Neither calculated nor measured, every value below is a machine-learned model's estimate of what the named method would find. Some random noise has been added.

The best-site segregation energy for an interstitial Na atom in the interfacial region of Hf/Si(110) (remark: an idealized interface), according to ML-r2SCAN, is -1.7 eV.
With exchange and correlation described by ML-r2SCAN, the segregation energy per atom (most stable interface position minus a position inside the semiconductor) for a single Sb atom replacing Si where ZrGe meets SiGe(001) (remark: an idealized interface) is -1.4 eV.
With exchange and correlation described by ML-r2SCAN, the energy of segregation (dopant at the optimal interface site minus dopant in the semiconductor) for an interface between PdSi and SiGe(110) containing Be at a site normally held by Si (remark: an idealized interface) is about -1.4 eV.
Modelling an interstitial Pd atom at the interface between ScPd and Ge(001) (remark: an idealized interface) with ML-r2SCAN, one finds that the interfacial segregation energy is about -2.1 eV.
The ML-r2SCAN data give the dopant segregation energy for interstitial Pt at the buried interface of Gd3Si5 (AlB2 type with ordered vacancies)-covered SiGe(110) (remark: an idealized interface) as -3.4 eV.
With ML-r2SCAN, the segregation energy per atom (most stable interface position minus a position inside the semiconductor) for the C_i defect placed at the Sn (white tin)-on-Si(001) interface (remark: an idealized interface) is about -0.43 eV.
In the ML-r2SCAN description of an interface between Ru (hcp) and Si(110) containing C at an interstitial site (remark: an idealized interface), the energy of segregation (dopant at the optimal interface site minus dopant in the semiconductor) is about -2.48 eV.
